Hg0.3125Mg0.6875S0.5625Te0.4375/In0.5Al0.5As0.4375Sb0.5625 on ZnTe(001) was studied in ML-HSE06 + SOC (remark: this method failed a lab check), where its conduction-band offset (In0.5Al0.5As0.4375Sb0.5625 minus Hg0.3125Mg0.6875S0.5625Te0.4375) equals 0.3 eV.
the GaAs/Zn0.25Cd0.625Mg0.125S heterojunction, coherently strained to (001)-oriented GaAs was studied in ML-HSE06 + SOC (remark: this method failed a lab check), where its conduction-band offset (Zn0.25Cd0.625Mg0.125S minus GaAs) equals -0.3 eV.
GaSb/AlP0.3125Sb0.6875 on ZnTe(001) was studied in ML-HSE06 + SOC (remark: this method failed a lab check), where its conduction-band offset (AlP0.3125Sb0.6875 minus GaSb) equals 0.0 eV.
the Hg0.6875Cd0.3125S0.8125Se0.1875/MgTe heterojunction, coherently strained to (001)-oriented ZnTe was studied in ML-HSE06 + SOC (remark: this method failed a lab check), where its conduction-band offset (MgTe minus Hg0.6875Cd0.3125S0.8125Se0.1875) equals 1.7 eV.